A fitted model's guesses for possibly hypothetical materials (not calculations):

With ML-r2SCAN+rVV10, we obtain for amorphous 61BaO–39SrO (mol%) (remark: a learned potential made the glass) a ΔE_f of -2.7 eV atom⁻¹. With ML-HSE06 hybrid DFT, we obtain for Bi1 Cr1 Ge1 O5 (P-1, triclinic) a high-frequency relative permittivity of 4.6. With ML-r2SCAN meta-GGA, we obtain for amorphous 59HfO2–21SrO–20ZrO2 (mol%) (remark: a learned potential made the glass) a low-frequency dielectric constant of 18. With ML-r2SCAN meta-GGA, we obtain for Pt5 Sn6 (C2/m, monoclinic) a bare plasma frequency ω_pl of 4.3 eV. Calculations on Al1 Dy1 O4 Sr1 (I4mm, tetragonal) with ML-HSE06 hybrid DFT (remark: 4f levels left out) yield an estimated bandgap energy of 5.1 eV. With ML-r2SCAN with HSE06's shift, we obtain for amorphous B0.61Si0.34La0.05O1.074N0.397 (remark: a learned potential made the glass; this method failed a lab check) an estimated E_g (Tauc) of 5.4 eV. With ML-r2SCAN meta-GGA, we obtain for an Au3Bi electrode on a-ZrO2 (remark: a learned potential made the glass; this method failed a lab check) a WF_eff of 4.4 eV. With ML-r2SCAN meta-GGA, we obtain for Au4 Cd1 Pd7 (P-1, triclinic) a bare plasma frequency ω_pl of 4.4 eV. Calculations on monolayer SnO on Mg(0001) with ML-r2SCAN+rVV10 with HSE06 band edges (remark: this method failed a lab check) yield an E_c − E_F at the interface of 1.5 eV. With ML-r2SCAN+rVV10, we obtain for Rh2SiSe5 (P2/m) a conduction-band effective mass of 0.6 m_0. With ML-HSE06+SOC, we obtain for the interface of AlAs0.0625P0.375Sb0.5625 with InP0.8125As0.1875, pseudomorphic on GaSb(110) (remark: this method failed a lab check) an electron barrier from AlAs0.0625P0.375Sb0.5625 into InAs0.1875P0.8125 of -0.8 eV. Calculations on Cu(001) on a NaTaO3(010) (orthorhombic perovskite structure) substrate with ML-r2SCAN+rVV10 with HSE06 band edges yield an E_c − E_F at the interface of 0.4 eV.